ML estimates (not first-principles results):

[ML-r2SCAN] Sr3Ca2Mg13Cu4 in P1, triclinic: energy of formation including the spin-orbit interaction = -0.08 eV per atom